| compound | space group | method | remark | highest Γ-point phonon frequency [cm-1] |
|---|---|---|---|---|
| GaSnF7 | R-3 | ML-r2SCAN+U | without LO-TO splitting | 671 |
| ZnSnAsP | Cc | ML-r²SCAN | without LO-TO splitting | 334 |